Calculated results with some random noise added

At the approximate HSE06 level, the V_O-N_O associate in monoclinic HfO2 (No. 14) shows a pairing energy ((N_O-V_O)^{•••} formed from N_O^{•} + V_O^{••}, energy cost of separating the pair) of 0.03 eV.